Surrogate-model predictions

bcc W (110) on Pt2Ge3 (201) by estimated r2SCAN+rVV10 -> work per unit area to separate the interface into two free surfaces 3.91 J/m²
MoN (10-11) on SrPd2 (110) by estimated r2SCAN+rVV10 -> work per unit area to separate the interface into two free surfaces 2.75 J/m²
P213 PtAl(110) on Fd-3m MgCu2(110) by estimated r2SCAN+rVV10 -> work per unit area to separate the interface into two free surfaces 3.51 J/m²
Cr3C2 (100) on AlInP2 (001) [zincblende (100)] by estimated r2SCAN+rVV10 (remark: this method failed a lab check: work of separation) -> work per unit area to separate the interface into two free surfaces 2.77 J/m²
TiC (100) on AuSn4 (010) by estimated r2SCAN+rVV10 -> work per unit area to separate the interface into two free surfaces 1.35 J/m²
TiC (100) on Ni3B (010) by estimated r2SCAN+rVV10 -> work per unit area to separate the interface into two free surfaces 3.77 J/m²
Pa-3 PdAs2(110) on Im-3m Cr(110) by estimated r2SCAN+rVV10 -> work per unit area to separate the interface into two free surfaces 3.09 J/m²
PrB6 (111) on TmTl (110) by estimated r2SCAN+rVV10 -> work per unit area to separate the interface into two free surfaces 1.94 J/m²
Ti2GaC (0001) on CaGeN2 (101) by estimated r2SCAN+rVV10 (remark: this method failed a lab check: work of separation) -> work per unit area to separate the interface into two free surfaces 2.93 J/m²
I4/mcm Nb5Ge3(110) on R-3m CuRhO2(10-14) by estimated r2SCAN+rVV10 (remark: this method failed a lab check: work of separation) -> work per unit area to separate the interface into two free surfaces 4.34 J/m²
Fd-3m Ti2C(111) on Fm-3m NdTe(100) by estimated r2SCAN+rVV10 -> work per unit area to separate the interface into two free surfaces 2.25 J/m²
VNi3 (112) on MgTiO3 (0001) by estimated r2SCAN+rVV10 (remark: this method failed a lab check: work of separation) -> work per unit area to separate the interface into two free surfaces 1.26 J/m²
Ti2GaN (0001) on LaSn3 (111) by estimated r2SCAN+rVV10 -> work per unit area to separate the interface into two free surfaces 3.24 J/m²
KPrS2 (10-14) on CuScO2 (10-10) by estimated r2SCAN+rVV10 -> work per unit area to separate the interface into two free surfaces 0.61 J/m²
Cmcm BaPd(010) on Pnma LaAsTe(101) by estimated r2SCAN+rVV10 (remark: this method failed a lab check: work of separation) -> work per unit area to separate the interface into two free surfaces 0.82 J/m²
Pm-3m ZrRh3(100) on F-43m GaP(100) by estimated r2SCAN+rVV10 (remark: this method failed a lab check: work of separation) -> work per unit area to separate the interface into two free surfaces 4.12 J/m²
SrHg (100) on LaCuOSe (102) by estimated r2SCAN+rVV10 (remark: this method failed a lab check: work of separation) -> work per unit area to separate the interface into two free surfaces 1.11 J/m²
F-43m BN(111)B on P-31m CaSb2O6(11-20) by estimated r2SCAN+rVV10 -> work per unit area to separate the interface into two free surfaces 2.79 J/m²
bcc W (110) on ZrMo2 (111) by estimated r2SCAN+rVV10 -> work per unit area to separate the interface into two free surfaces 6.05 J/m²
P21/c As2Se3(010) on F-43m TiNiSn(110) by estimated r2SCAN+rVV10 -> work per unit area to separate the interface into two free surfaces 1.73 J/m²
TaMoN (001) on Ti5Al2C3 (0001) by estimated r2SCAN+rVV10 -> work per unit area to separate the interface into two free surfaces 3.54 J/m²
YCu5 (10-10) on PrOCl (001) by estimated r2SCAN+rVV10 (remark: this method failed a lab check: work of separation) -> work per unit area to separate the interface into two free surfaces 0.69 J/m²
TiRe (111) on Sn (100) by estimated r2SCAN+rVV10 -> work per unit area to separate the interface into two free surfaces 3.37 J/m²
VN (100) on CsS (101) by estimated r2SCAN+rVV10 (remark: this method failed a lab check: work of separation) -> work per unit area to separate the interface into two free surfaces 0.53 J/m²
I4/mmm MoSi2(001) on Fm-3m LiCl(100) by estimated r2SCAN+rVV10 (remark: this method failed a lab check: work of separation) -> work per unit area to separate the interface into two free surfaces 0.31 J/m²
Co2FeAl (100) on Ca4Al6O13 (100) by estimated r2SCAN+rVV10 (remark: this method failed a lab check: work of separation) -> work per unit area to separate the interface into two free surfaces 1.19 J/m²
WSi2 (101) on MoB2 (10-11) by estimated r2SCAN+rVV10 -> work per unit area to separate the interface into two free surfaces 4.15 J/m²
Pbcn Mo2C(111) on P42/mnm NiF2(100) by estimated r2SCAN+rVV10 (remark: this method failed a lab check: work of separation) -> work per unit area to separate the interface into two free surfaces 1.04 J/m²
TiAl (101) on RbPrSe2 (0001) by estimated r2SCAN+rVV10 (remark: this method failed a lab check: work of separation) -> work per unit area to separate the interface into two free surfaces 0.4 J/m²
Au (111) on trigonal Pr2O3 (01-11) by estimated r2SCAN+rVV10 (remark: this method failed a lab check: work of separation) -> work per unit area to separate the interface into two free surfaces 1.12 J/m²
hexagonal GaN (10-10) on MgPdF6 (01-12) by estimated r2SCAN+rVV10 -> work per unit area to separate the interface into two free surfaces 1.16 J/m²
Rh (110) on WP2 (010) by estimated r2SCAN+rVV10 -> work per unit area to separate the interface into two free surfaces 3.68 J/m²